Formula & Space group & Functional & Mean interband ε2 from 800 to 2500 nm \\
\hline
Au10 Ba3 Mg6 Sn12 & #215 & ML-r²SCAN & 35 \\
Ag3 S1 Se1 & #40 & ML-r²SCAN & 6 \\
Cu1 Nb1 Ni1 Ru1 & #47 & ML-r²SCAN & 41 \\
Ca2 Ge5 In5 Mo1 Pd1 Pt2 & #44 & ML-r²SCAN & 33 \\
La6 Sn1 Zn5 & #65 & ML-r²SCAN & 37 \\
Ce5 Cu1 Ga3 Pd8 Sb2 & #71 & ML-r²SCAN & 34 \\
Rh2 Se3 & #12 & ML-r²SCAN & 24 \\
Ta2CoS6 & C2/m & ML-r²SCAN+rVV10 & 4 \\
Ba2 Na2 O1 & #194 & ML-r²SCAN+U & 17 \\
Ge3 La16 Rh4 Ti3 Y3 & #123 & ML-r²SCAN & 44 \\
Ag1 Fe2 Ga8 & #12 & ML-r²SCAN & 42 \\
Au1 Ga1 Ge1 & #186 & ML-r²SCAN & 24 \\
Ga3 Ni1 Rh2 Zr3 & #189 & ML-r²SCAN & 28 \\
Ca1 Cu1 In6 & #123 & ML-r²SCAN & 46 \\
Ag5 Ca6 In1 & #65 & ML-r²SCAN & 24 \\
Fe1 Ir1 Sc2 & #123 & ML-r²SCAN & 33 \\
Al1 Ge7 Rh36 Sb4 & #21 & ML-r²SCAN & 52 \\
Al2 Sc2 Sn1 & #65 & ML-r²SCAN & 35 \\
Ca3 Ge6 Rh2 S6 Sn2 Sr1 & #115 & ML-r²SCAN & 10 \\
Ca3Pd2Sn4 & C2/m & ML-r²SCAN & 25 \\
O5 P1 Zr4 & #12 & ML-r²SCAN+rVV10 & 10 \\
Ag2 Zn1 & #225 & ML-r²SCAN & 15 \\
Au3 Ni1 & #221 & ML-r²SCAN & 40 \\
Ge1 P1 Se2 Y4 & #10 & ML-r²SCAN & 1 \\